Within ML-r²SCAN, orthorhombic lanthanum yttrium antimonide La₂YSb₂ (space group Pnma, No. 62) is found to have a B/G ratio of 1.82.

Within ML-r²SCAN, tetragonal intermetallic TiMoIr₆ (space group P4/mmm, No. 123) is found to have a B/G ratio of 1.54.

tetragonal V₄Sc₃GeSbC₆ (space group P4mm, No. 99) was studied in ML-r²SCAN, where its B/G ratio equals 1.65.

Within ML-r²SCAN, orthorhombic intermetallic Al₃Au₂Zn₂ (space group Cmmm, No. 65) is found to have a B/G ratio of 3.30.

tetragonal intermetallic Sr₂MgAl₇ (space group P4̄m2, No. 115) was studied in ML-r²SCAN, where its B/G ratio equals 1.45.

Within ML-r²SCAN, tetragonal gadolinium rhodium boride GdRh₄B₄ (space group P4₂/nmc, No. 137) is found to have a B/G ratio of 2.43.

Within ML-r²SCAN, hexagonal intermetallic SrPtZn (space group P6₃/mmc, No. 194) is found to have a B/G ratio of 2.43.

Within ML-r²SCAN, orthorhombic intermetallic Ta₂Ag₃Mg₃ (space group Pmmm, No. 47) is found to have a B/G ratio of 2.42.

rhombohedral intermetallic Y₄IrCu₃ (space group R3̄m, No. 166) was studied in ML-r²SCAN, where its B/G ratio equals 2.38.

tetragonal neodymium cobalt gallium hydride NdCoGaH (space group P4/nmm, No. 129) was studied in ML-r²SCAN, where its B/G ratio equals 1.76.

Within ML-r²SCAN, tetragonal lanthanum palladium platinum germanide LaPd₂PtGe (space group I4mm, No. 107) is found to have a B/G ratio of 3.15.

Within ML-r²SCAN, tetragonal AuPt₂Sn₄Al₂Y (space group P4̄m2, No. 115) is found to have a B/G ratio of 3.23.

monoclinic Ba₆SbSi₂ (space group C2/m, No. 12) was studied in ML-r²SCAN+rVV10, where its B/G ratio equals 1.74.

Within ML-r²SCAN, NiGa2 (space group P63/mmc) is found to have a B/G ratio of 2.42.

Within ML-r²SCAN, Ir6NiAu (space group C2/m) is found to have a B/G ratio of 2.14.

Within ML-r²SCAN, Zr5MoRu4 (space group P4/mmm) is found to have a B/G ratio of 2.28.

Within ML-r²SCAN, orthorhombic intermetallic MnBe₃ (space group Pmmn, No. 59) is found to have a B/G ratio of 1.020.

Within ML-r²SCAN+rVV10, monoclinic F₅H₆S₆Po (space group P2₁/c, No. 14) is found to have a B/G ratio of 2.47.

tetragonal AcOBr (actinium oxybromide) (space group P4/nmm, No. 129) was studied in ML-r²SCAN, where its B/G ratio equals 1.67.

Within ML-r²SCAN+U, MnBaF4 (space group P-1) is found to have a B/G ratio of 2.50.

Within ML-r²SCAN+rVV10, tetragonal strontium yttrium magnesium oxide Sr₃Y₄MgO₆ (space group P4, No. 75) is found to have a B/G ratio of 1.71.

Within ML-r²SCAN, BaIn2Ge2 (space group Cm) is found to have a B/G ratio of 2.03.

orthorhombic barium palladium gold antimonide Ba₂PdAuSb₄ (space group Amm2, No. 38) was studied in ML-r²SCAN, where its B/G ratio equals 2.53.

Mg2ZnO3 (space group Pmmn) was studied in ML-r²SCAN, where its B/G ratio equals 1.58.

tetragonal Ba₄Ga₄Ag₄SbAu₇ (space group I4̄m2, No. 119) was studied in ML-r²SCAN, where its B/G ratio equals 3.95.

tetragonal intermetallic CaZn₂Ir₃ (space group P4/mmm, No. 123) was studied in ML-r²SCAN, where its B/G ratio equals 2.68.

Within ML-r²SCAN, NaCu2RuF8 (space group P-1) is found to have a B/G ratio of 2.32.

hexagonal intermetallic Nb₂Pt₄Au₃ (space group P6₃mc, No. 186) was studied in ML-r²SCAN, where its B/G ratio equals 3.96.

Within ML-r²SCAN, orthorhombic sodium scandium fluoride Na₂ScF₅ (space group P2₁2₁2₁, No. 19) is found to have a B/G ratio of 1.96.

Within ML-r²SCAN, tetragonal intermetallic Sc₅BaAg₄ (space group P4/mmm, No. 123) is found to have a B/G ratio of 2.22.

cubic intermetallic HfPdCuIn (space group F4̄3m, No. 216) was studied in ML-r²SCAN, where its B/G ratio equals 3.49.

Within ML-r²SCAN, trigonal PtPdGa₅Zn₄La (space group P3̄c1, No. 165) is found to have a B/G ratio of 2.61.